Estimates, from a fitted model

compound | ML-estimated volume per atom V₀ [Å^3]
Na5GaP2O8F2 = 12.09
CdSn4H8Br2O2 = 17.62
PdF = 13.52
Se3Ir6Rh8 = 14.79
SrYHf7N11 = 13.08
Fe1.8Ni1.2O8P2 = 11.13
1T-Gd2CBr2 = 25.3
NiIn2Se4 = 24.7
NbTe4Br = 30.2
Zn2Sn3N = 21.3
Cr7C4 = 9.00
P0.8Te0.2 [Cmce] = 22.9
KMo2NO4F2 = 15.82
cesium aluminum hydride (CsAlH4) = 19.84
Na4CdAs2 = 27.7
Dy3BiS6 [Pnnm, orthorhombic] = 22.7